Machine-learning estimates, not calculations

Formula  Theory  Remark  Work of interfacial separation [J m-2]
P-3m1 CaMg2As2(0001) on P-62m CaAgAs(10-10)  surrogate r²SCAN+rVV10  -  1.42
InGaO3(0001) (P63/mmc) on top of Ca4Bi2O(001) (I4/mmm)  surrogate r²SCAN+rVV10  -  0.97
Ti5Si4(100) (P41212) on top of Mo3Ga(111) (Pm-3n)  surrogate r²SCAN+rVV10  -  4.57
Cr3C2(001) (Pnma) on top of Hf3Ge(100) (P42/n)  surrogate r²SCAN+rVV10  -  4.42
Fm-3m Pd(100) on I4/mcm CuAl2(101)  surrogate r²SCAN+rVV10  -  4.37
Im-3m K(100) on Fm-3m Rh(100)  surrogate r²SCAN+rVV10  -  1.44
Au(111) (Fm-3m) on top of HfTe5(010) (Cmcm)  surrogate r²SCAN+rVV10  -  0.68
I-43d Y2C3(100) on Pnma BaH2(100)  surrogate r²SCAN+rVV10  this method failed a lab check: work of separation  1.36